# Surrogate-model predictions (not simulated directly)

When a-As₆₂Te₂₂In₁₆ is calculated with ML-r2SCAN with HSE06's shift (remark: a learned potential made the glass; this method failed a lab check), the predicted Tauc gap is 0.64 eV.

We ran ML-r2SCAN with HSE06's shift on amorphous Hf91La9 oxynitride with 44% N (remark: a learned potential made the glass; this method failed a lab check) and found that its predicted Tauc gap is 3.32 eV.

We ran ML-r2SCAN with HSE06's shift on amorphous Ni oxide (remark: a learned potential made the glass; this method failed a lab check) and found that its predicted Tauc gap is 4.15 eV.

When amorphous Ga19Te53Sb28 is calculated with ML-r2SCAN with HSE06's shift (remark: a learned potential made the glass; this method failed a lab check), the predicted Tauc gap is 0.74 eV.

When a-Zr₀.₅₃Ti₀.₃₃Hf₀.₁₄O₂ is calculated with ML-r2SCAN with HSE06's shift (remark: a learned potential made the glass; this method failed a lab check), the predicted Tauc gap is 4.34 eV.

We ran ML-r2SCAN with HSE06's shift on amorphous Zr61Si28Hf11 oxide (remark: a learned potential made the glass; this method failed a lab check) and found that its predicted Tauc gap is 5.35 eV.

When amorphous In40Zn28Y20Al12 oxide is calculated with ML-r2SCAN with HSE06's shift (remark: a learned potential made the glass; this method failed a lab check), the predicted Tauc gap is 2.79 eV.

We ran ML-r2SCAN with HSE06's shift on a-Al₂O₃-SiO₂-K₂O (34.7 mol% SiO₂ and 9.9 mol% K₂O, balance Al₂O₃) (remark: a learned potential made the glass; this method failed a lab check) and found that its predicted Tauc gap is 5.75 eV.

We ran ML-r2SCAN with HSE06's shift on a-HfO₂-SiO₂-La₂O₃ (37.2 mol% SiO₂ and 9.3 mol% La₂O₃, balance HfO₂) (remark: a learned potential made the glass; this method failed a lab check) and found that its predicted Tauc gap is 5.90 eV.

We ran ML-r2SCAN with HSE06's shift on a-Te₃₂Se₂₆Sb₂₁Ge₂₁ (remark: a learned potential made the glass; this method failed a lab check) and found that its predicted Tauc gap is 0.80 eV.

When a-La₂O₃-TiO₂-Nb₂O₅ (39.4 mol% La₂O₃ and 12.1 mol% Nb₂O₅, balance TiO₂) is calculated with ML-r2SCAN with HSE06's shift (remark: a learned potential made the glass; this method failed a lab check), the predicted Tauc gap is 4.57 eV.

We ran ML-r2SCAN with HSE06's shift on a-La₂O₃-ZrO₂-HfO₂-TiO₂ (25.9 mol% HfO₂, 21.2 mol% TiO₂ and 17.6 mol% La₂O₃, balance ZrO₂) (remark: a learned potential made the glass; this method failed a lab check) and found that its predicted Tauc gap is 4.60 eV.

When a-SiO₂-SrO-B₂O₃-Al₂O₃ (29.4 mol% SrO, 12.4 mol% B₂O₃ and 5.3 mol% Al₂O₃, balance SiO₂) is calculated with ML-r2SCAN with HSE06's shift (remark: a learned potential made the glass; this method failed a lab check), the predicted Tauc gap is 6.58 eV.

When amorphous Cu58Ti27Si15 oxynitride with 30% N is calculated with ML-r2SCAN with HSE06's shift (remark: a learned potential made the glass; this method failed a lab check), the predicted Tauc gap is 3.12 eV.

When Si0.81Ba0.11Mg0.08OxNy glass (N/(N+O) = 0.85) is calculated with ML-r2SCAN with HSE06's shift (remark: a learned potential made the glass; this method failed a lab check), the predicted Tauc gap is 4.37 eV.

We ran ML-r2SCAN with HSE06's shift on a-As₄₀Se₂₄Ge₂₂Te₁₄ (remark: a learned potential made the glass; this method failed a lab check) and found that its predicted Tauc gap is 0.88 eV.

We ran ML-r2SCAN with HSE06's shift on amorphous Mo46Sn37Ge17 oxide (remark: a learned potential made the glass; this method failed a lab check) and found that its predicted Tauc gap is 3.81 eV.

We ran ML-r2SCAN with HSE06's shift on a-SiO₂-ZnO (49 mol% ZnO, balance SiO₂) (remark: a learned potential made the glass; this method failed a lab check) and found that its predicted Tauc gap is 4.13 eV.

When a-Se₇₅Ge₁₆As₉ is calculated with ML-r2SCAN with HSE06's shift (remark: a learned potential made the glass; this method failed a lab check), the predicted Tauc gap is 1.71 eV.

We ran ML-r2SCAN with HSE06's shift on a-Al₂O₃-HfO₂-TiO₂ (42.9 mol% Al₂O₃ and 7.1 mol% TiO₂, balance HfO₂) (remark: a learned potential made the glass; this method failed a lab check) and found that its predicted Tauc gap is 4.46 eV.

When a-Se₆₃Ge₂₁Te₁₆ is calculated with ML-r2SCAN with HSE06's shift (remark: a learned potential made the glass; this method failed a lab check), the predicted Tauc gap is 1.39 eV.

We ran ML-r2SCAN with HSE06's shift on a-SnO₂-WO₃-In₂O₃ (17.3 mol% WO₃ and 8.1 mol% In₂O₃, balance SnO₂) (remark: a learned potential made the glass; this method failed a lab check) and found that its predicted Tauc gap is 3.09 eV.

We ran ML-r2SCAN with HSE06's shift on amorphous Ta64Sr31Zr5 oxide (remark: a learned potential made the glass; this method failed a lab check) and found that its predicted Tauc gap is 4.94 eV.

When a-Al₂O₃-ZrO₂-HfO₂-Ta₂O₅ (29.6 mol% ZrO₂, 22.2 mol% HfO₂ and 10.4 mol% Ta₂O₅, balance Al₂O₃) is calculated with ML-r2SCAN with HSE06's shift (remark: a learned potential made the glass; this method failed a lab check), the predicted Tauc gap is 5.12 eV.

When a-SiO₂-Al₂O₃-TiO₂-HfO₂ (20.4 mol% TiO₂, 19.8 mol% Al₂O₃ and 18 mol% HfO₂, balance SiO₂) is calculated with ML-r2SCAN with HSE06's shift (remark: a learned potential made the glass; this method failed a lab check), the predicted Tauc gap is 4.47 eV.

We ran ML-r2SCAN with HSE06's shift on amorphous TiO₂/La₂O₃-doped HfO₂ (11.2 mol% TiO₂ and 2 mol% La₂O₃) (remark: a learned potential made the glass; this method failed a lab check) and found that its predicted Tauc gap is 4.43 eV.

When amorphous Na₂O-doped SiO₂ (15.6 mol% Na₂O) is calculated with ML-r2SCAN with HSE06's shift (remark: a learned potential made the glass; this method failed a lab check), the predicted Tauc gap is 6.20 eV.

We ran ML-r2SCAN with HSE06's shift on a-Si₀.₅₁Sr₀.₂₆Al₀.₂₃O₀.₇₆N₀.₅₈ (remark: a learned potential made the glass; this method failed a lab check) and found that its predicted Tauc gap is 4.77 eV.

We ran ML-r2SCAN with HSE06's shift on amorphous WO₃/La₂O₃-doped SiO₂ (9.6 mol% WO₃ and 7 mol% La₂O₃) (remark: a learned potential made the glass; this method failed a lab check) and found that its predicted Tauc gap is 5.12 eV.

We ran ML-r2SCAN with HSE06's shift on amorphous Zr94Mg6 oxynitride with 34% N (remark: a learned potential made the glass; this method failed a lab check) and found that its predicted Tauc gap is 3.28 eV.

When a-La₂O₃-ZrO₂-HfO₂ (31.6 mol% La₂O₃ and 28.9 mol% HfO₂, balance ZrO₂) is calculated with ML-r2SCAN with HSE06's shift (remark: a learned potential made the glass; this method failed a lab check), the predicted Tauc gap is 5.27 eV.

When amorphous Ta77Ge19Te4 oxide is calculated with ML-r2SCAN with HSE06's shift (remark: a learned potential made the glass; this method failed a lab check), the predicted Tauc gap is 4.70 eV.